Estimates, from a fitted model

For each compound: ML-estimated bandgap [electron volts]; ML-estimated static dielectric constant; ML-estimated formation enthalpy [eV per atom]; ML-estimated Debye temperature [kelvins]
AuMn3F9 = 2.7 6.6 -2.42 276
Cr3ReI13 = 0.72 7.5 -0.43 126
La2PH3 = 1.2 20.0 -1.02 361
MgSrSiSe4 = 3.2 9.9 -1.38 241
Mn3B50O8 = 2.6 8.2 -0.74 1146
ZnSrSeO = 3.1 10.4 -2.03 286
ZnK2Ge3Te8 = 1.1 11.6 -0.44 147
NaSrCO3F [P-6m2] = 6.4 11.9 -2.62 381
Sr0.09Ca0.91F2 = 11.1 7.2 -4.24 485
RbCa0.98Tm0.02Cl3 = 7.8 7.1 -2.62 229
NdTeI = 2.0 12.3 -1.66 150
MgTi2P1.08Sb0.92O10 = 3.3 12.4 -2.74 578
Dy0.8Tb0.2NbO4 [C2/c] = 4.7 18.5 -3.43 426
CsSb0.4La0.6Se2 = 2.0 15.6 -1.47 155
Ca2BSbO6 = 4.3 12.5 -2.76 545
Pt3ErS4 = 1.0 14.9 -0.93 230
CsAs2S4 = 2.3 13.3 -0.53 168
Sm0.25Ca0.75H4C4O6 = 4.3 5.6 -1.22 349
Tl2PdS8Sn3 = 1.6 20.6 -0.50 187
Ca2FeNbO6 = 2.0 36.3 -2.90 556
LaRb2KI6 = 3.8 6.3 -1.70 104
CuIn0.94Zn0.06Te2 = 1.0 12.2 -0.33 196
In3P2Te2Tl = 0.9 20.8 -0.34 178
La1.22Sb0.78Te3 = 0.27 43.0 -1.15 194